Surrogate-model predictions

β-Ga2O3, nearest-neighbour configuration of Fe on the Ga sublattice and the F_i defect by estimated HSE06 (remark: shallow levels aren't counted) → 0/-1 level relative to the VBM 1.53 eV
bixbyite In2O3, Ca on In's site next to Si on In's site by ML-HSE06 (remark: shallow levels aren't counted) → E(+1/0) − E_VBM 0.7 eV
wurtzite AlN, one Cl atom in place of a host N atom next to a single Ge atom replacing Al by estimated HSE06 (remark: shallow levels aren't counted) → location of ε(+3/+1) above the valence band edge 2.91 eV
hafnon, HfSiO4, complex of a single Na atom replacing Si and La substituting for Hf at nearest-neighbour separation by ML-predicted HSE06 (remark: shallow levels aren't counted) → +1/0 level relative to the VBM 0.7 eV
cubic BN, Br substituting for N next to I substituting for N by surrogate HSE06 (remark: shallow levels aren't counted) → position of the +1/0 level above the VBM 4.85 eV
Hf0.5Zr0.5O2 in hafnia's polar orthorhombic form, with Hf and Zr in alternate (001) planes, Zn_Zr substitution next to an extra, interstitial H atom by ML-HSE06 (remark: shallow levels aren't counted) → +1/0 thermodynamic level (from VBM) 0.95 eV
monoclinic HfO2, Te on O's site next to interstitial Li by estimated HSE06 (remark: shallow levels aren't counted) → E(+7/+5) − E_VBM 0.68 eV
ceria (CeO2) (Fm-3m), Ag_Ce-C_i complex by ML-HSE06 (remark: shallow levels aren't counted) → thermodynamic +2/+1 level above the valence band 0.85 eV
wurtzite GaN (P63mc), one K atom in an interstitial position immediately neighbouring one Cl atom in place of a host N atom by ML-HSE06 (remark: shallow levels aren't counted) → transition level above valence band (+3/+1) 2.54 eV
zinc-blende GaP (F-43m), interstitial Ni next to interstitial Ni by ML-HSE06 (remark: shallow levels aren't counted) → +2/+1 level, VBM-referenced 0.24 eV
cubic diamond (C), Ga on C's site next to Si on C's site by ML-predicted HSE06 (remark: shallow levels aren't counted) → 0/-1 thermodynamic level (from VBM) 2.72 eV
α-quartz SiO2 (P3221), gallium replacing a silicon atom paired with a beryllium interstitial by estimated HSE06 (remark: shallow levels aren't counted) → E(+1/-1) − E_VBM 6.12 eV